Approximate values from a learned model for known or invented materials

LiMgAlSe₃ [P2₁, No. 4]; ML-HSE06; electronic contribution to the dielectric constant 4.35
NdGdCuTiO6 [Pc]; ML-HSE06, on the structure from r2SCAN+U; electronic contribution to the dielectric constant 4.93
NiV₂Te₂O₁₀ [P-1, No. 2]; ML-r2SCAN+U and HSE06; electronic contribution to the dielectric constant 5.32
As₂Se₂S [C2/m, No. 12]; ML-r2SCAN; high-frequency dielectric constant ε∞ (r2SCAN) 14.6
Ca₅GeBi₂ [Pnma, No. 62]; ML-HSE06; electronic contribution to the dielectric constant 11.4
KBa4B3N6 [Im-3m]; ML-r2SCAN; electronic contribution to the dielectric constant 4.01
rhodium(III) iodide [Fd-3m, No. 227]; ML-r2SCAN; electronic contribution to the dielectric constant 7.93
MgAlIn₂BO₆ [P-3c1, No. 165]; ML-r2SCAN and HSE06; electronic contribution to the dielectric constant 3.79
CsLiGaPd2AuCl10 [Pa-3]; ML-r2SCAN; high-frequency dielectric constant ε∞ (r2SCAN) 4.53
TlAuSe₃ [C2/c, No. 15]; ML-HSE06; electronic contribution to the dielectric constant 12.4
La3Fe3Co2O12 [P-1]; ML-r2SCAN; electronic contribution to the dielectric constant 6.84
LiTiCdB₄O₉ [P1, No. 1]; ML-r2SCAN; electronic contribution to the dielectric constant 3.24
Cs₂Pa₃PuO₁₂ [R-3m, No. 166]; ML-r2SCANh; electronic contribution to the dielectric constant 4.03
LiLaGeO₄ [Pnma, No. 62]; ML-r2SCAN; electronic contribution to the dielectric constant 3.32
GaGeIrO₅ [C2/c, No. 15]; ML-HSE06; electronic contribution to the dielectric constant 4.46
SrAl2SiS6 [P1]; ML-HSE06; electronic contribution to the dielectric constant 4.56
SnNiCoF6 [P21]; ML-r2SCAN+U and HSE06; electronic contribution to the dielectric constant 2.69
Gd₃Sc₂Al₃O₁₂ [P1, No. 1]; ML-HSE06; electronic contribution to the dielectric constant 3.83
K₆ZnSe₄ [P6₃mc, No. 186]; ML-r2SCAN and r2SCAN+rVV10; electronic contribution to the dielectric constant 3.65
DyNbO₃ [Pnma, No. 62]; ML-HSE06; electronic contribution to the dielectric constant 6.10
InCTaO₆ [P312, No. 149]; ML-r2SCAN; high-frequency dielectric constant ε∞ (r2SCAN) 4.08
Mg₂SrMoO₆ [R3m, No. 160]; ML-HSE06; electronic contribution to the dielectric constant 4.08
Ba₄B₈TeO₁₉ [R-3c, No. 167]; ML-r2SCAN and HSE06; electronic contribution to the dielectric constant 2.82
Ca₂LaTaN₄ [Pmn2₁, No. 31]; ML-r2SCAN; electronic contribution to the dielectric constant 5.37